crystal, symmetry, system, functional, remark, result
Fe in Al at 700 K, -, -, ML-DFT (r2SCAN), -, free energy of solute segregation to grain boundaries -0.35 eV
R32 Ga7Te10 (01-12) on top of Pmc2_1 AlGaN2 (100) [wurtzite (11-20)], -, -, ML-r2SCAN+rVV10 with HSE06 band edges, -, barrier height for holes going from Ga7Te10 to AlGaN2 1.61 eV
"a-SiBON (33.4 at.% Si, 3.7 at.% B, 44 at.% O and 18.9 at.% N)", -, -, ML-DFT (r2SCAN), a learned potential made the glass, static relative permittivity ε_r 4.87
"SrHfO3/CaSnO3 heterojunction, strained to KTaO3 (001)", -, -, an ML model of a dielectric-dependent hybrid + SOC, this method failed a lab check, barrier height for holes going from SrHfO3 to CaSnO3 0.30 eV
rhombohedral zinc metastannate, "R3c, #161", interstitial Mg, "an ML model of the study of a defect (r2SCAN, against HSE06's band edges)", further charges may be stable, defect formation enthalpy at mid-gap E_F under the growth conditions most favourable to the defect -0.78 eV
tetragonal Sr3BN3, "P4/mmm, #123", -, ML-hybrid DFT (HSE06), -, high-frequency relative permittivity 4.65
(001)-oriented tetragonal Nb6AsZn surface, "I-4m2, #119", -, ML-DFT (r2SCAN), -, WF 4.06 eV
Ti3Mn on amorphous ZrO2 with 7 O/nm² between them, -, -, ML-DFT (r2SCAN), a learned potential made the glass, unrelaxed interfacial separation energy per unit area 3.71 J/m²